Machine-learning estimates, not calculations

Within surrogate r²SCAN+rVV10, Fm-3m AcH2(111) on Cmcm InPO4(001) (remark: this method failed a lab check: work of separation) is found to have a work of separation (WoS) of 2.5 J m-2.
Within surrogate r²SCAN+rVV10, F-43m GaN(110) on P42/mnm FeGa3(101) is found to have a work of separation (WoS) of 2.3 J m-2.
Within surrogate r²SCAN+rVV10, P-4m2 HgCdTe2(100) [zincblende (110)] on R3c BiAlO3(11-20) is found to have a work of separation (WoS) of 0.6 J m-2.
a mullite-type Bi<sub>2</sub>Al<sub>4</sub>O<sub>9</sub>(100)/cubic KBr(110) stack was studied in surrogate r²SCAN+rVV10, where its work of separation (WoS) equals 0.5 J m-2.
Within surrogate r²SCAN+rVV10, a tetragonal Ir<sub>3</sub>Si(101)/hexagonal ScB<sub>2</sub>(10-11) stack is found to have a work of separation (WoS) of 4.4 J m-2.
Within surrogate r²SCAN+rVV10, a hexagonal NbSi<sub>2</sub>(0001)/monoclinic CoGe(110) stack is found to have a work of separation (WoS) of 3.9 J m-2.
Pm-3m ZrRh3(100) on P6/mmm VB2(10-11) was studied in surrogate r²SCAN+rVV10, where its work of separation (WoS) equals 4.3 J m-2.
P63/mmc Ru(0001) on Fm-3m HfN(100) was studied in surrogate r²SCAN+rVV10, where its work of separation (WoS) equals 3.5 J m-2.